Within ML-r²SCAN+rVV10 and r²SCAN, As2 Ba4 O1 (I4/mmm, no. 139) is found to have an electron Frohlich coupling of 1.5. Within ML-r²SCAN, against HSE06's band edges, a Pt interstitial in O6 Pt1 Sb1 Y1 (C2/c, no. 15) is found to have a defect's deepest level, from the nearer band edge of 1.9 eV.